{"formula": "SrB2H6", "sg": "R3m, rhombohedral", "xc": "ML-r²SCAN+rVV10", "average electron effective mass [m0]": 0.91}
{"formula": "LaMg2 (100) deposited on Ba2SnO4 (001), fit 2", "xc": "ML-r²SCAN+rVV10", "remark": "this method failed a lab check", "work of separation [J/m2]": 1.00}